# Approximate values from a learned model

According to ML-HSE06, BiCs2Pd (P1, triclinic) has a predicted minimum direct energy gap of 1.06 eV.
At the ML-r2SCAN+rVV10 level, C7H8P2O4Se (P-1, triclinic) shows a predicted minimum direct energy gap of 3.06 eV.
According to ML-r2SCAN, Ba2CaFe6Sn3Se18 (C2/c) has a predicted minimum direct energy gap of 0.96 eV.
According to ML-r2SCAN+rVV10, BrH16NO6 (P21, monoclinic) has a predicted minimum direct energy gap of 5.33 eV.
At the ML-GW (G0W0 from r2SCAN) level, MgNi2F6 (P-31m) shows a predicted minimum direct energy gap of 7.50 eV.
At the ML-HSE06 level, LaNaSrTe3 (P21/m, monoclinic) shows a predicted minimum direct energy gap of 1.88 eV.
According to ML-HSE06, NPSr2Zn (P21/m, monoclinic) has a predicted minimum direct energy gap of 1.92 eV.
According to ML-r2SCAN+rVV10, C13H13N (P21, monoclinic) has a predicted minimum direct energy gap of 3.36 eV.
At the ML-r2SCAN+rVV10 level, C2H6TeSeBr4 (P-1) shows a predicted minimum direct energy gap of 2.12 eV.
According to ML-r2SCAN, Ba2OTe (Cmcm, orthorhombic) has a predicted minimum direct energy gap of 2.12 eV.
According to ML-r2SCAN+U, NiO4Rb5 (Pbca, orthorhombic) has a predicted minimum direct energy gap of 1.58 eV.
At the ML-r2SCAN+rVV10 level, Cr2O2S (P21/m, monoclinic) shows a predicted minimum direct energy gap of 1.28 eV.
At the ML-HSE06 level, AcS2 (P21/c, monoclinic) shows a predicted minimum direct energy gap of 2.40 eV.
According to ML-r2SCAN, Bi3I4O4Y (Pmm2, orthorhombic) has a predicted minimum direct energy gap of 2.25 eV.
At the ML-HSE06 level, Al12Ba6O25 (C2, monoclinic) shows a predicted minimum direct energy gap of 5.04 eV.
At the ML-HSE06 level, Al3As4K6Li3Sb2 (Ibam, orthorhombic) shows a predicted minimum direct energy gap of 1.85 eV.
According to ML-HSE06, phosphorus trioxide (P2O3) (C2/c, monoclinic) has a predicted minimum direct energy gap of 4.37 eV.
At the ML-r2SCAN+U level, CaMnTeO6 (P312) shows a predicted minimum direct energy gap of 3.11 eV.
At the ML-r2SCAN level, Ac2Be2O5 (C2/c, monoclinic) shows a predicted minimum direct energy gap of 4.95 eV.
According to ML-HSE06, N6Ra3Ru (I4/m, tetragonal) has a predicted minimum direct energy gap of 0.98 eV.
At the ML-r2SCAN level, AlF7Pt (P21/c, monoclinic) shows a predicted minimum direct energy gap of 2.29 eV.
At the ML-HSE06 level, BeI12Lu6 (P-1, triclinic) shows a predicted minimum direct energy gap of 1.11 eV.
At the ML-r2SCAN+U level, F4MnSr (Cmcm, orthorhombic) shows a predicted minimum direct energy gap of 3.86 eV.
According to ML-HSE06, Sc3Mn2Al2Bi3S14 (P63/mmc) has a predicted minimum direct energy gap of 1.99 eV.
According to ML-HSE06, C26H20CoN10O4S2 (P-1, triclinic) has a predicted minimum direct energy gap of 3.13 eV.
At the ML-r2SCAN+rVV10 level, BaSn2H26C38S4O8 (P1, triclinic) shows a predicted minimum direct energy gap of 2.49 eV.
According to ML-HSE06, C15H14N2OSe (P-1, triclinic) has a predicted minimum direct energy gap of 3.18 eV.
According to ML-HSE06, Ga2Ge2O7 (P21/c) has a predicted minimum direct energy gap of 4.56 eV.
At the ML-r2SCAN+U level, Ca7Co8F48Ni8Sr (P42nm, tetragonal) shows a predicted minimum direct energy gap of 3.54 eV.
At the ML-r2SCAN+rVV10 level, Ba2Li6S12SrZr2 (P-1, triclinic) shows a predicted minimum direct energy gap of 1.94 eV.
At the ML-r2SCAN+rVV10 level, Ag3In2S10Sc5 (P3m1, trigonal) shows a predicted minimum direct energy gap of 1.41 eV.
At the ML-HSE06 level, B14H17IN2 (P-1, triclinic) shows a predicted minimum direct energy gap of 4.58 eV.